# Estimates from a network trained on simulations for possibly hypothetical materials

Within ML-r²SCAN+rVV10 with HSE06 band edges, Fm-3m Pt(110) on C2/c ZrMo2O8(20-1) (remark: this method failed a lab check) is found to have an n-SBH of 0.78 eV.

LaCa (space group R$\bar{3}$m, No. 166) was studied in ML-r²SCAN, where its predicted energy band gap equals 0.00 eV.

Within ML-HSE, BIrTa$_2$O$_8$ (space group Cmm2, No. 35) is found to have a predicted energy band gap of 2.61 eV.

cubic K2PtCl6(100) deposited on tetragonal ZnIn2Te4(100) was studied in ML-r²SCAN+rVV10 (remark: this method failed a lab check), where its work of separation equals 0.12 J m-2.

the KTaO$_3$/Sr$_{0.5}$Pb$_{0.5}$Sn$_{0.75}$Ge$_{0.25}$O$_3$ heterojunction, coherently strained to (001)-oriented BiInO$_3$ was studied in an ML model of a dielectric-dependent hybrid+SOC (remark: this method failed a lab check), where its valence-band offset (KTaO$_3$ minus Sr$_{0.5}$Pb$_{0.5}$Sn$_{0.75}$Ge$_{0.25}$O$_3$) equals -0.35 eV.

an amorphous SiO$_2$/HfO$_2$ gate stack with 50% Nb–50% Te oxide dipole layer was studied in ML-r²SCAN (remark: a learned potential made the glass; this method failed a lab check; the HfO2 is largely crystalline), where its gate threshold voltage shift equals -0.635 V.

Within ML-r²SCAN, La$_4$PtAg$_2$In(0001) surface (space group R$\bar{3}$m, No. 166) is found to have an electron work function of 2.83 eV.

Within ML-r²SCAN+rVV10, BaTe5 (space group Cm) is found to have a bulk modulus K of 23.6 GPa.

Within ML-HSE, the (012) surface of Sr2InPaO6 (space group P21/c) (from the bulk band edges) is found to have a valence band maximum below the vacuum level of 6.80 eV.

ordered Ti$_2$NbAl$_{1.5}$In$_{4.5}$ (space group R$\bar{3}$m, No. 166) was studied in ML-r²SCAN+rVV10, where its ΔE$_f$ equals -0.21 eV/atom.

LiCu$_2$B$_3$Pb$_2$S$_8$ (space group I$\bar{4}$2d, No. 122) was studied in ML-r²SCAN+rVV10, where its shear elastic modulus equals 30.8 GPa.

Within ML-r²SCAN, Re dissolved in Ni at 650 K is found to have a ΔG$_{seg}$ (bulk → GB) of -0.16 eV.

a TiAlN$_2$ (001) (P4/mmm) [rock salt (100)] contact on Dy$_2$O$_3$ (110) (Ia$\bar{3}$) was studied in ML-r²SCAN+rVV10 with HSE06 band edges (remark: this method failed a lab check; 4f levels left out), where its n-SBH equals 0.77 eV.

Within ML-r²SCAN, quasi-harmonic to first order, TaB (tantalum monoboride) (space group Cmcm, No. 63) is found to have an average linear CTE at 300 K (r2SCAN) of 4.8 ppm/°C.

the GaAsP (P fraction 0.5)/AlAsP (P fraction 0.625) heterojunction, coherently strained to (001)-oriented CdTe was studied in ML-HSE06+SOC (remark: this method failed a lab check), where its conduction-band offset (AlAs$_{0.375}$P$_{0.625}$ minus GaAs$_{0.5}$P$_{0.5}$) equals 0.23 eV.

Within ML-HSE, C$_6$H$_7$BrN$_2$O$_3$Pb (space group P2$_1$/c, No. 14) (remark: without LO-TO splitting) is found to have a top zone-centre optical mode of 3619 cm⁻¹.

Within ML-r²SCAN, V$_2$Cr$_6$Pd$_4$N$_3$ (space group P6$_3$/mmc, No. 194) is found to have a bulk modulus K of 167 GPa.

F incorporated on the S sublattice (F$_{\mathrm{S}}$) in SrS$_3$ (strontium trisulfide) (space group Aea2, No. 41) (optimal growth conditions for forming the defect) was studied in ML-r²SCAN+rVV10 with HSE06 band edges (remark: further charges may be stable), where its midgap formation energy equals 0.13 eV.

amorphous Al53Y28Si19 oxide was studied in ML-r²SCAN (remark: a learned potential made the glass), where its predicted band gap (tail states included) equals 4.41 eV.

Mg2TiO4 (space group I4/mmm) was studied in ML-r²SCAN, where its optical permittivity ε$_{opt}$ equals 4.39.

Within ML-r²SCAN+rVV10 on a learned potential's paths, S hopping between interstitial positions in ordered MgTe$_{0.75}$S$_{0.25}$ (space group P$\bar{4}$m2, No. 115) (path: the easiest) is found to have a migration barrier E$_m$ of 0.61 eV.

Within ML-r²SCAN+rVV10, K2AgInCl6 (space group No. 225) is found to have a valence-band hole effective mass of 0.80 m_0.

β-Al0.5Ga1.5O3/β-Al0.25In0.25Ga1.5O3 on β-Al1.5In0.5O3(−201) was studied in an ML model of a dielectric-dependent hybrid+SOC (remark: this method failed a lab check), where its conduction-band offset (β-Al$_{0.25}$In$_{0.25}$Ga$_{1.5}$O$_3$ minus β-Al$_{0.5}$Ga$_{1.5}$O$_3$) equals -0.20 eV.

Within ML-r²SCAN+rVV10, RbTb$_2$Ag$_3$Se$_5$ (space group Cmcm, No. 63) is found to have an electron effective mass of 0.271 m_0.